1. amorphous SiO2/HfO2 with an oxide layer of 75% Rb and 25% Eu: ML-r²SCAN (remark: a learned potential made the glass; this method failed a lab check; the HfO2 is largely crystalline) shift in threshold voltage -1.808 V
2. amorphous SiO$_2$/HfO$_2$ with a mixed-oxide dipole layer (75% V, 25% Dy): ML-r²SCAN (remark: a learned potential made the glass; this method failed a lab check; the HfO2 is largely crystalline) shift in threshold voltage -0.215 V
3. amorphous SiO$_2$/HfO$_2$ with a mixed-oxide dipole layer (75% Ga, 25% Yb): ML-r²SCAN (remark: a learned potential made the glass; this method failed a lab check; the HfO2 is largely crystalline) shift in threshold voltage 0.040 V
4. amorphous SiO$_2$–HfO$_2$ dielectric stack whose gadolinium oxide interlayer contains 3.6×10¹⁴ cations per square centimetre: ML-r²SCAN (remark: a learned potential made the glass; this method failed a lab check; the HfO2 is largely crystalline) shift in threshold voltage -0.446 V
5. amorphous SiO$_2$/HfO$_2$ with a mixed-oxide dipole layer (50% Ag, 50% Bi): ML-r²SCAN (remark: a learned potential made the glass; this method failed a lab check; the HfO2 is largely crystalline) shift in threshold voltage -0.879 V
6. amorphous SiO$_2$/HfO$_2$ with a mixed-oxide dipole layer (50% Bi, 50% Lu): ML-r²SCAN (remark: a learned potential made the glass; this method failed a lab check; the HfO2 is largely crystalline) shift in threshold voltage -0.510 V
7. amorphous SiO$_2$/HfO$_2$ with a mixed-oxide dipole layer (50% B, 50% Mg): ML-r²SCAN (remark: a learned potential made the glass; this method failed a lab check; the HfO2 is largely crystalline) shift in threshold voltage -0.281 V
8. amorphous SiO2/HfO2 with an oxide layer of 75% B and 25% Y: ML-r²SCAN (remark: a learned potential made the glass; this method failed a lab check; the HfO2 is largely crystalline) shift in threshold voltage -0.229 V